Approximate values: calculated results with some random noise added.

In the case of InP/In0.25Al0.625Ga0.125As on InP(110), the valence band offset (InP relative to In0.25Al0.625Ga0.125As) from approximate HSE06 with spin–orbit coupling is -0.49 eV.
Entry for the ZnxCd1−xTe (x = 0.0625)/CdxMg1−xTe (x = 0.8125) interface on a (001) Cd0.8125Mg0.1875Te substrate: approximate HSE06 with spin–orbit coupling valence band offset (Zn0.0625Cd0.9375Te relative to Cd0.8125Mg0.1875Te) = 0.20 eV.
Entry for ZnSe0.3125Te0.6875/Hg0.375Zn0.25Cd0.375S0.75Te0.25 on ZnSe0.3125Te0.6875(001): approximate HSE06 with spin–orbit coupling valence band offset (ZnSe0.3125Te0.6875 relative to Hg0.375Zn0.25Cd0.375S0.75Te0.25) = 0.31 eV.
Approximate dielectric-dependent hybrid with spin–orbit coupling valence band offset (β-Ga2O3 relative to β-Al1.5In0.5O3) for the β-Ga2O3/β-(AlxIn1−x)2O3 (x = 0.75) interface on a (−201) β-Al1.25In0.5Ga0.25O3 substrate (remark: this method failed a lab check: barrier for holes): about 0.0 eV.
With the approximate HSE06 with spin–orbit coupling functional, the valence band offset (In0.125Al0.875N relative to In0.25Al0.625Ga0.125N) for the InxAl1−xN (x = 0.125)/In0.25Al0.625Ga0.125N interface on a (0001) GaN substrate (remark: this method failed a lab check: barrier for holes) works out to -0.14 eV.
In this work, the valence band offset (In0.625Ga0.375As0.75P0.25 relative to In0.6875Ga0.3125P) for the In0.625Ga0.375As0.75P0.25/InxGa1−xP (x = 0.6875) interface on a (001) InP substrate at the approximate HSE06 with spin–orbit coupling level is about 0.24 eV.
The approximate HSE06 with spin–orbit coupling data give the valence band offset (Al0.25Ga0.75N relative to In0.0625Al0.9375N) for Al0.25Ga0.75N/In0.0625Al0.9375N on AlN(0001) (remark: this method failed a lab check: barrier for holes) as about 0.49 eV.
